Throughout this document, values are a machine-learned model's estimates of what the named functional would produce, not calculations or measurements. Some random noise has been added.

With ML-estimated HSE06, the binding energy (positive if they attract) (between neutral defects) for a H interstitial adjacent to an Al interstitial in diamond-cubic germanium is 1.9 eV.
At the ML-estimated HSE06 level, the E_bind (energy cost of separating the pair) for neutral pair from neutral constituents for a Be(Ge)-Hf(Si) pair in zinc blende SiGe (F-43m, No. 216, ordered alloy) is 0.9 eV.
ML-estimated HSE06 predicts the total cluster binding energy for a vacant site bordered by one B and two S in substitutional positions in germanium (Ge) (remark: all defects neutral) to be 5.0 eV.
In the case of Pd on Ge's site next to interstitial Zr in diamond-cubic Ge (Fd-3m), the E$_{bind}$ for neutral defects (> 0 is attractive) from ML-estimated HSE06 is 1.9 eV.
ML-estimated HSE06 | Na on Si's site next to interstitial C in diamond cubic Si (Fd-3m) | E_bind for neutral pair from neutral constituents (isolated defects minus complex) | about 3.6 eV
ML-estimated HSE06 | substitutional Zn paired with the O interstitial in diamond-cubic Ge (Fd-3m) | association energy (positive if bound) for neutral pair from neutral constituents | 0.4 eV
In the ML-estimated HSE06 description of $\mathrm{Ta_{i}}$–$\mathrm{C_{Si}}$ in zinc-blende SiGe (ordered alloy structure), the binding energy of the complex for neutral pair from neutral constituents (isolated defects minus complex) is about 0.3 eV.
The complex binding energy for neutral pair from neutral constituents (positive = bound) for As on Ge's site next to Mg on Ge's site in zinc-blende SiGe (F-43m, an ordered alloy), according to ML-estimated HSE06, is 1.69 eV.
In the case of a complex of vanadium at the Si position and a Ni interstitial defect in zinc-blende Si₀.₅Ge₀.₅ (No. 216, an ordered alloy), the Eb for neutral pair from neutral constituents (positive means attraction) from ML-estimated HSE06 is about 1.3 eV.
Property: binding energy (positive if they attract) (between neutral defects); system: a substitutional phosphorus atom neighboring a substitutional titanium atom (P_Si–Ti_Si) in Si; ML-estimated HSE06 value: about 1.1 eV.
For reference, the ML-estimated HSE06 interstitial trapping energy for diamond-cubic germanium (Fd3̄m) containing an interstitial oxygen atom attached to the vacancy-dopant cluster SiV (remark: all defects neutral) is 2.75 eV.
